Learned estimates of DFT results.

ML-DFT (r2SCAN) run on Rh5AlP (P4/mmm) (remark: without LO-TO splitting) finished: highest zone-center phonon = 368 cm⁻¹
ML-r2SCAN+rVV10 run on In₆Mg₂LaAs₃P₅ (#122) (remark: without LO-TO splitting) finished: highest zone-center phonon = 329 cm⁻¹
ML-DFT (r2SCAN) run on Ni2Ge2As3P (C2) (remark: without LO-TO splitting) finished: highest zone-center phonon = 356 cm⁻¹
ML-DFT (r2SCAN) run on ordered Si₀.₄Ge₀.₆O₂ (#12) (remark: without LO-TO splitting) finished: highest zone-center phonon = 1039 cm⁻¹
ML-DFT-PBEsol run on TiGaLiSiO₆ (#8) (remark: without LO-TO splitting) finished: highest zone-center phonon = 946 cm⁻¹
ML-r2SCAN+U run on ZnCoAlO4 (R-3) (remark: without LO-TO splitting) finished: highest zone-center phonon = 736 cm⁻¹
ML-DFT (r2SCAN) run on CoTa₆Ca₇O₂₃ (#131) (remark: without LO-TO splitting) finished: highest zone-center phonon = 904 cm⁻¹
ML-DFT (r2SCAN) run on Ag₃ZnCa₂Se₂F₅ (#2) (remark: without LO-TO splitting) finished: highest zone-center phonon = 390 cm⁻¹
ML-r2SCAN+rVV10 run on Ag₂BaGeTe₃Se (#1) (remark: without LO-TO splitting) finished: highest zone-center phonon = 258 cm⁻¹
ML-DFT (r2SCAN) run on CaGeOS₂ (#19) (remark: without LO-TO splitting) finished: highest zone-center phonon = 784 cm⁻¹
ML-DFT (r2SCAN) run on MnScLa₂S₆ (#44) (remark: without LO-TO splitting) finished: highest zone-center phonon = 360 cm⁻¹
ML-r2SCAN+U run on ordered Ra₄Ca₃Zn₀.₂₅Cd₀.₇₅O₈ (#176) (remark: without LO-TO splitting) finished: highest zone-center phonon = 546 cm⁻¹